Surrogate-model predictions for possibly hypothetical materials

Formula	Symmetry	System	Functional	Remark	Result
Pd3Ta	P6_3/mmc, No. 194	(0001) face	ML-DFT-r2SCAN	-	specific surface energy 1.89 J/m2
Zn2Ge3O8	P6_3mc, No. 186	-	ML-r²SCAN+U and HSE06	-	static k value 10.6
Cmcm CaPtO3 (010) with a Fd-3m NdMg2 (110) overlayer	-	-	ML-r²SCAN+rVV10 with HSE06 band edges	this method failed a lab check; 4f levels left out	electron injection barrier 0.67 eV
La3PbTe2	Immm, No. 71	(211) face	an ML model of the study of adsorption in HSE06 (starting from r²SCAN's structures)	-	E_ads(H) from HSE06 -0.02 eV